Neural-network predictions for materials that may not exist (not simulated directly)

Calculations on the dilute limit of Au doping in Pt (platinum) with ML-DFT-r2SCAN yield an E_sol relative to the pure solute element of 0.22 eV. With ML-DFT-r2SCAN, we obtain for cubic AlAu3N (Pm-3m) an electron-phonon resistivity at 300 K of 33.5 μΩ·cm. With ML-DFT-r2SCAN, we obtain for monoclinic ScPdCaO4 (C2/c) a static relative permittivity of 14.8. With ML-DFT-HSE06, we obtain for trigonal Ca3OAt6 (P-3) an estimated VBM–CBM gap of 2.60 eV. With ML-r2SCAN with HSE06 band edges, we obtain for Ta5As4 in contact with O-terminated diamond(100) (remark: this method failed a lab check) an n-SBH of 2.87 eV. Calculations on trigonal GaNi2Ge2 (P3m1) with ML-DFT-r2SCAN yield an estimated VBM–CBM gap of 0.00 eV. With ML-HSE06 + SOC, we obtain for InSb/Zn0.5625Cd0.3125Mg0.125Se, strained to InP (001) (remark: this method failed a lab check) a VBO (InSb relative to Zn0.5625Cd0.3125Mg0.125Se) of 2.05 eV. With ML-DFT-r2SCAN, we obtain for rhombohedral Pt5Mg4Sb4 (R3m) a compression modulus of 111 GPa.